Estimated by a model fitted to DFT

We ran ML-hybrid DFT (HSE06) on a nearest-neighbor Ag_Ge–B_Ge pair in α-quartz germanium dioxide (P3121, trigonal) (remark: shallow levels aren't counted) and found that its ε(4-/3-) − Ev is 4.51 eV. We ran ML-hybrid DFT (HSE06) on interstitial Be (Be_i) diffusion in zinc-blende ZnS (q = 0) and found that its migration barrier is 0.89 eV. When Be on Hf's site next to interstitial C in monoclinic HfO2 (P21/c) is calculated with ML-predicted hybrid DFT (HSE06), the pairing energy for Be_Hf′′ + C_i× → (Be_Hf-C_i)′′ (positive means attraction) is 1.79 eV. When Ba on Zr's site next to Ga on Zr's site in monoclinic ZrO2 (P21/c) is calculated with ML-estimated hybrid DFT (HSE06), the pairing energy for Ba_Zr′′ + Ga_Zr′ → (Ba_Zr-Ga_Zr)′′′ (positive means attraction) is 0.41 eV. We ran ML-predicted hybrid DFT (HSE06) on Sc on Ga's site next to Ti on Ga's site in zinc-blende GaAs (F-43m) (remark: shallow levels aren't counted) and found that its ε(0/+) − Ev is 0.69 eV. When Hf on Si's site next to P on Si's site in β-Si3N4 (P63/m) is calculated with ML-estimated hybrid DFT (HSE06), the pairing energy for Hf_Si× + P_Si• → (Hf_Si-P_Si)• (positive means attraction) is 0.27 eV. When a nearest-neighbor Mg_Zn–F_i pair in wurtzite zinc oxide (P63mc, hexagonal) is calculated with estimated hybrid DFT (HSE06) (remark: shallow levels aren't counted), the Ec − ε(-/0) is 1.92 eV. When Te on O's site next to interstitial vanadium (V, which isn't a vacancy) in rutile SnO2 (P42/mnm) is calculated with ML-hybrid DFT (HSE06), the pairing energy for Te_O× + vanadium_i× → (Te_O-vanadium_i)× (positive means attraction) is 0.5 eV. When interstitial Co (Co_i) diffusion in zinc-blende gallium antimonide (q = 0) is calculated with ML-predicted DFT (r2SCAN), the migration barrier is 0.32 eV. When a nearest-neighbor Nb_Al–C_i pair in 2H-aluminum nitride is calculated with estimated hybrid DFT (HSE06), the pairing energy for neutral defects (positive means attraction) is 3.39 eV. We ran ML-predicted hybrid DFT (HSE06) on a nearest-neighbor Al_Y–Mo_Y pair in cubic yttrium oxide and found that its pairing energy for Al_Y× + Mo_Y′ → (Al_Y-Mo_Y)′ (positive means attraction) is 0.45 eV. When a nearest-neighbor Vac_Si–Na_i pair in alpha-quartz silica is calculated with ML-predicted hybrid DFT (HSE06), the pairing energy for Vac_Si′′ + Na_i• → (Vac_Si-Na_i)′ (positive means attraction) is 3.93 eV. When Zn migration by the interstitial mechanism in Ga2O3 (C2/m) (β-phase, charge 0) is calculated with surrogate DFT (r2SCAN), the migration barrier is 0.43 eV. We ran ML-hybrid DFT (HSE06) on N on O's site next to Ta on Sn's site in alpha-SnO (P4/nmm) and found that its pairing energy for N_O′ + Ta_Sn• → (N_O-Ta_Sn)× (positive means attraction) is 0.43 eV. When a nearest-neighbor B_C–N_i pair in 4H-silicon carbide is calculated with surrogate hybrid DFT (HSE06) (remark: shallow levels aren't counted), the ε(2+/3+) − Ev is 0.16 eV. We ran estimated hybrid DFT (HSE06) on a nearest-neighbor As_O–W_In pair in IGZO (InGaZnO4) (P2/m, monoclinic) (chemically ordered alloy) and found that its pairing energy for neutral defects (positive means attraction) is 1.78 eV.